# Predictions of a model fitted to DFT for known or invented materials

magnesium vanadium nitride Mg2VN3 (Cmc21) / ML-r²SCAN / stiffness matrix element C13: 96 GPa
Tb4(Te4O10)(CrO4)4 (P-1) / ML-r²SCAN / stiffness matrix element C13: 37 GPa
KYB12 (P4/mmm) / ML-r²SCAN / stiffness matrix element C13: 21 GPa
LiLaPt2 (Pnma) / ML-r²SCAN / stiffness matrix element C13: 66 GPa
barium yttrium telluride BaY5Te6 (C2/m) / ML-r²SCAN+rVV10 / stiffness matrix element C13: 53 GPa
intermetallic Ba5Ga3Mg2Sn (P-6m2) / ML-r²SCAN / stiffness matrix element C13: 15 GPa
intermetallic Zn4Sc2PtAu (R-3m) / ML-r²SCAN / stiffness matrix element C13: 72 GPa
strontium yttrium ruthenium oxide SrY2RuO6 (P21/c) / ML-r²SCAN / stiffness matrix element C13: 88 GPa
intermetallic Pd3Zn (P4/mmm) / ML-r²SCAN / stiffness matrix element C13: 158 GPa
intermetallic LaRh3Ru2 (P6/mmm) / ML-r²SCAN / stiffness matrix element C13: 134 GPa
ScVY2 (P63/mmc) / ML-r²SCAN / stiffness matrix element C13: 28 GPa
intermetallic Ag2GaSr4 (P4/mmm) / ML-r²SCAN / stiffness matrix element C13: 18 GPa